AlP/SiSn (Sn fraction 0.125) heterojunction, strained to Al0.8125Ga0.1875P (110) / ML-HSE06 with spin–orbit coupling (remark: this method failed a lab check) / CBO (Si0.875Sn0.125 − AlP): -0.2 eV
AlGaSb (Al fraction 0.1875)/AlAs heterojunction, strained to InP (110) / ML-HSE06 with spin–orbit coupling (remark: this method failed a lab check) / CBO (AlAs − Al0.1875Ga0.8125Sb): 0.0 eV
AlAsP (P fraction 0.1875)/SiGe (Ge fraction 0.125) heterojunction, strained to Si (001) / ML-HSE06 with spin–orbit coupling (remark: this method failed a lab check) / CBO (Si0.875Ge0.125 − AlAs0.8125P0.1875): 0.0 eV
InAsP (P fraction 0.0625)/InP heterojunction, strained to InP (110) / ML-HSE06 with spin–orbit coupling (remark: this method failed a lab check) / CBO (InP − InAs0.9375P0.0625): 0.4 eV
Ge/HgCdS (Hg fraction 0.1875) heterojunction, strained to InP (001) / ML-HSE06 with spin–orbit coupling (remark: this method failed a lab check) / CBO (Hg0.1875Cd0.8125S − Ge): -0.3 eV
In0.6875Al0.1875Ga0.125As/AlAs heterojunction, strained to InP (001) / ML-HSE06 with spin–orbit coupling (remark: this method failed a lab check) / CBO (AlAs − In0.6875Al0.1875Ga0.125As): 0.5 eV
Al0.3125Ga0.6875As0.875Sb0.125/Al0.25Ga0.75P0.6875Sb0.3125 heterojunction, strained to In0.4375Ga0.5625As (001) / ML-HSE06 with spin–orbit coupling (remark: this method failed a lab check) / CBO (Al0.25Ga0.75P0.6875Sb0.3125 − Al0.3125Ga0.6875As0.875Sb0.125): 0.1 eV
GaSb/In0.6875Al0.3125As0.75Sb0.25 heterojunction, strained to InAs (001) / ML-HSE06 with spin–orbit coupling (remark: this method failed a lab check) / CBO (In0.6875Al0.3125As0.75Sb0.25 − GaSb): -0.5 eV
Al0.375Ga0.625Sb/In0.5625Al0.4375As on GaSb(001) / ML-HSE06 with spin–orbit coupling (remark: this method failed a lab check) / CBO (In0.5625Al0.4375As − Al0.375Ga0.625Sb): -0.7 eV
AlGaN (Al fraction 0.25)/InAlN (In fraction 0.25) heterojunction, strained to Al0.3125Ga0.6875N (10−10) / ML-HSE06 with spin–orbit coupling (remark: this method failed a lab check) / CBO (In0.25Al0.75N − Al0.25Ga0.75N): -0.3 eV
In0.125Al0.625Ga0.25N/GaN heterojunction, strained to In0.0625Ga0.9375N (0001) / ML-HSE06 with spin–orbit coupling (remark: this method failed a lab check) / CBO (GaN − In0.125Al0.625Ga0.25N): -0.3 eV
In0.375Ga0.625As/CdS0.875Se0.125 on InAs0.5625P0.4375(110) / ML-HSE06 with spin–orbit coupling (remark: this method failed a lab check) / CBO (CdS0.875Se0.125 − In0.375Ga0.625As): 0.3 eV
Zn0.875Mg0.125S0.6875Se0.25Te0.0625/Hg0.25Zn0.75S0.875Te0.125 heterojunction, strained to GaAs (001) / ML-HSE06 with spin–orbit coupling (remark: this method failed a lab check) / CBO (Hg0.25Zn0.75S0.875Te0.125 − Zn0.875Mg0.125S0.6875Se0.25Te0.0625): -0.7 eV
In0.75Ga0.25As0.3125P0.6875/Al0.3125Ga0.6875As on GaAs(001) / ML-HSE06 with spin–orbit coupling (remark: this method failed a lab check) / CBO (Al0.3125Ga0.6875As − In0.75Ga0.25As0.3125P0.6875): 0.5 eV
InGaSb (In fraction 0.4375)/InAlAs (In fraction 0.8125) heterojunction, strained to In0.25Al0.75Sb (001) / ML-HSE06 with spin–orbit coupling (remark: this method failed a lab check) / CBO (In0.8125Al0.1875As − In0.4375Ga0.5625Sb): -0.5 eV
MgS/In0.25Al0.3125Ga0.4375As heterojunction, strained to GaAs (001) / ML-HSE06 with spin–orbit coupling (remark: this method failed a lab check) / CBO (In0.25Al0.3125Ga0.4375As − MgS): -0.4 eV
SiGe (Ge fraction 0.28125)/SiGe (Ge fraction 0.3125) heterojunction, strained to Si0.5Ge0.5 (001) / ML-HSE06 with spin–orbit coupling (remark: this method failed a lab check) / CBO (Si0.6875Ge0.3125 − Si0.71875Ge0.28125): 0.0 eV
Al0.125Ga0.875As0.5Sb0.5/AlAs on InAs(001) / ML-HSE06 with spin–orbit coupling (remark: this method failed a lab check) / CBO (AlAs − Al0.125Ga0.875As0.5Sb0.5): 0.2 eV
GaAsP (P fraction 0.0625)/GaAs heterojunction, strained to Si0.25Ge0.75 (001) / ML-HSE06 with spin–orbit coupling (remark: this method failed a lab check) / CBO (GaAs − GaAs0.9375P0.0625): 0.0 eV
Al0.9375Ga0.0625Sb/In0.25Al0.75As0.1875Sb0.8125 on InP(110) / ML-HSE06 with spin–orbit coupling (remark: this method failed a lab check) / CBO (In0.25Al0.75As0.1875Sb0.8125 − Al0.9375Ga0.0625Sb): 0.0 eV
In0.25Al0.0625Ga0.6875Sb/In0.5Al0.5As0.5625Sb0.4375 heterojunction, strained to InAs (001) / ML-HSE06 with spin–orbit coupling (remark: this method failed a lab check) / CBO (In0.5Al0.5As0.5625Sb0.4375 − In0.25Al0.0625Ga0.6875Sb): -0.1 eV
In0.375Ga0.625As0.4375Sb0.5625/InGaSb (In fraction 0.1875) heterojunction, strained to GaP0.375Sb0.625 (001) / ML-HSE06 with spin–orbit coupling (remark: this method failed a lab check) / CBO (In0.1875Ga0.8125Sb − In0.375Ga0.625As0.4375Sb0.5625): 0.3 eV
Hg0.5625Zn0.4375S/Al0.9375Ga0.0625P on Al0.375Ga0.625P(001) / ML-HSE06 with spin–orbit coupling (remark: this method failed a lab check) / CBO (Al0.9375Ga0.0625P − Hg0.5625Zn0.4375S): 0.7 eV
Al0.6875Ga0.3125P0.625Sb0.375/Zn0.75Mg0.25S0.1875Se0.8125 heterojunction, strained to In0.875Ga0.125P (001) / ML-HSE06 with spin–orbit coupling (remark: this method failed a lab check) / CBO (Zn0.75Mg0.25S0.1875Se0.8125 − Al0.6875Ga0.3125P0.625Sb0.375): -0.1 eV